These calculated values have been blurred a little, so none is exact

{"formula": "HZO", "sg": "Pc, No. 7", "case": "La_Zr-Mg_Hf associate, an ordered alloy", "xc": "approximate hybrid DFT (HSE06)", "remark": "the host may rearrange around La_Zr–Mg_Hf(0); the host may rearrange around Mg_Hf(0)", "E_bind (energy cost of separating the pair) for neutral defects [eV]": 1.04}
{"formula": "TiN", "sg": "Fm-3m", "case": "P migration by the vacancy mechanism, rock-salt, on N's site, paired with a vacancy of N", "xc": "approximate DFT (r2SCAN)", "migration barrier for 3D diffusion [eV]": 3.61}
{"formula": "indium phosphide", "case": "Cd_In-Mg_In associate", "xc": "approximate hybrid DFT (HSE06)", "remark": "the host may rearrange around Cd_In–Mg_In(0)", "trap level E_t − E_v (0/-) [eV]": -0.29}
{"formula": "β-gallium oxide", "case": "Ca_Ga", "xc": "approximate hybrid DFT (HSE06)", "trap level E_t − E_v (0/-) [eV]": 0.27}